Neither calculated nor measured, every value below is a machine-learned model's estimate of what the named method would find. Some random noise has been added.

Estimated r2SCAN+rVV10 | Au(111) in contact with VSi2(0001) (C40 structure) across an interface containing 5.6 atoms of Cl per square nanometre (remark: this method has passed no lab check, and failed one on pairs that react) | relaxed film-substrate work of separation | 0.4 J/m²
Q: What is the estimated r2SCAN interfacial dopant segregation energy for Li at an interstitial site located at the Si(111)/Yb3Ge5 (AlB2 type with ordered vacancies) boundary (remark: an idealized interface)? A: -0.16 eV.
The estimated HSE06 functional places the interstitial trapping energy (energy before capture minus energy after, neutral charge states throughout) for the complex formed when B at an interstitial site joins the P2V complex in Ge at 4.77 eV.
Our estimated r2SCAN+rVV10 estimate of the work of adhesion (energy per area to part the interface into relaxed surfaces, leaving the impurity where the energy is lower) for Mo(110)/Ga2O3(100) (β-gallia structure) with 10.0 atoms of N per square nanometre between film and substrate (remark: this method failed a lab check: a work of adhesion's change between two substrates) is 1.2 J/m2.
Checked the estimated HSE06 defect-pair binding energy for one C atom in an interstitial position in the first coordination shell of Al substituting for Ga in zinc-blende GaP (remark: all defects neutral) and got 0.4 eV.
Estimated segregation energy (energy change on moving the dopant from inside the semiconductor to its most stable interface site) for the B_i defect at the Si(001) face beneath a layer of amorphous Zr0.9Y0.1O1.95 (remark: an idealized interface; a learned potential made the glass) (estimated r2SCAN): -2.37 eV.
Our estimated r2SCAN estimate of the film-substrate work of separation (including relaxation, with the impurity remaining on the surface where it is more stable) for AlF3(11-20) (rhombohedral trifluoride structure) covered first with 0.21 ML of C and then with Zn(0001) (remark: not checked against measurements) is 0.2 J/m2.
The estimated HSE06 prediction for the neutral-pair binding energy of a pair of adjacent defects in SiGe, ordered as zinc blende (the real alloy is random) comprising O at a site normally held by Ge and the Se_Si substitutional defect is 2.2 eV.
